# Output of a DFT surrogate for known or invented materials

[ML-r2SCAN with HSE06's shift] a-Ge62Sb6Te32 (at.%) (remark: a learned potential made the glass; this method failed a lab check): predicted Tauc gap = 0.31 eV
[ML-r2SCAN with HSE06's shift] amorphous B54Al28Mg13Si5 oxynitride with 50% N (remark: a learned potential made the glass; this method failed a lab check): predicted Tauc gap = 4.85 eV
[ML-r2SCAN with HSE06's shift] a-Ba68Si12Se20 (at.%) (remark: a learned potential made the glass; this method failed a lab check): predicted Tauc gap = 1.85 eV
[ML-r2SCAN with HSE06's shift] a-Al2O3–TiO2–Ta2O5 (29.8 mol% Al2O3, 58.2 mol% TiO2, 12.1 mol% Ta2O5) (remark: a learned potential made the glass; this method failed a lab check): predicted Tauc gap = 4.26 eV